Within ML-r2SCAN with HSE06 band edges, the interface between LaS and 4H-SiC (000-1) (remark: this method failed a lab check) is found to have a Schottky barrier to the conduction band of 2.75 eV.
Within ML-HSE06 + SOC, the junction between ZnCdSe (43.75% Zn) and Al$_{0.0625}$Ga$_{0.9375}$As$_{0.375}$Sb$_{0.625}$ (substrate: InP(001)) (remark: this method failed a lab check) is found to have a valence band offset (first layer relative to the second layer) of -1.35 eV.
Within ML-DFT-r2SCAN, trigonal K$_{6}$GaP$_{3}$ (P-3m1) is found to have a hole effective mass m$_{p}$* of 4.3 m0.
Within ML-r2SCAN with HSE06 band edges, a $\mathrm{Zn_{i}}$ center in tetragonal Ta$_{2}$RuPtSn$_{2}$ (I-42d) (growth conditions most conducive to defect formation) (remark: further charges may be stable) is found to have a defect formation enthalpy with the Fermi energy at midgap of 2.34 eV.
tetragonal CrGa$_{5}$Al$_{2}$ (I4/mmm) was studied in ML-DFT-r2SCAN, where its enthalpy of formation equals 0.07 eV atom⁻¹.
tetragonal Ca$_{3}$BN$_{3}$ (110)/cubic Li$_{2}$Se (111) was studied in ML-r2SCAN+rVV10 (remark: this method failed a lab check), where its ideal work of separation equals 0.77 J/m^2.
Within ML-r2SCAN and r2SCAN+rVV10, orthorhombic Cs$_{2}$P$_{3}$ (Fddd) is found to have a static relative permittivity of 7.5.
the interface between Ag and 6H-SiC (0001) was studied in ML-r2SCAN with HSE06 band edges (remark: this method failed a lab check), where its Schottky barrier to the conduction band equals 1.28 eV.
hexagonal Hf (0001)/orthorhombic LaGaO$_{3}$ (110) was studied in ML-r2SCAN+rVV10 with HSE06 band edges (remark: this method failed a lab check), where its Schottky barrier to the conduction band equals 1.59 eV.
Within ML-DFT-r2SCAN, tetragonal ScZrRu$_{2}$ (P4/mmm) is found to have an estimated band gap of 0.00 eV.
Interstitial H in Cu2HfTe3 (C2/m) was studied in ML-DD-RSH-CAM (remark: further charges may be stable), where its trap level E$_{t}$ − E$_{v}$ (0/−1) equals 0.14 eV.
cubic BaPtGe(100) surface (P2$_{1}$3) was studied in ML-DFT-r2SCAN, where its E$_{vac}$ − E$_{F}$ equals 2.94 eV.
rhombohedral HfTa$_{3}$N$_{4}$(01-18) surface (R-3m) was studied in ML-RPBE, where its OH adsorption energy (RPBE) equals -1.24 eV.
cubic BaCoGa$_{3}$ (Pm-3m) was studied in ML-DFT-r2SCAN, where its ρ(300 K) equals 61 μΩ-cm.
RuSc on amorphous Al2O3 with 4.5 O/nm² between them was studied in ML-DFT-r2SCAN (remark: a learned potential made the glass; this method failed a lab check), where its effective work function (EWF) equals 3.74 eV.
Within ML-DFT-r2SCAN, tetragonal CuZn$_{3}$Ga$_{2}$(102) surface (P4/mmm) is found to have an E$_{vac}$ − E$_{F}$ of 4.31 eV.